LiInSn (F-43m) | ML-r2SCAN | interband imaginary permittivity ε″ at 1 eV: 13.3